ML estimates for possibly hypothetical materials.

Within ML-HSE06 + spin-orbit coupling, CdS0.4375Se0.5625/Hg0.625Cd0.375S0.875Te0.125 on InP(001) (remark: this method failed a lab check) is found to have a barrier height for electrons going from the first layer to the second layer of -0.64 eV. bilayer Sb2Se3 was studied in ML-r2SCAN+rVV10 (remark: this method failed a lab check), where its interfacial work of separation equals 0.302 J m-2. the Ge0.78125Si0.21875/Ge0.71875Si0.28125 heterojunction, coherently strained to (001)-oriented Ge was studied in ML-HSE06 + spin-orbit coupling (remark: this method failed a lab check), where its barrier height for holes going from the first layer to the second layer equals 0.03 eV. Within ML-r2SCAN+rVV10, rhombohedral PrCd3O5(10-11) (R-3m) is found to have a surface energy γ of 0.94 J m-2.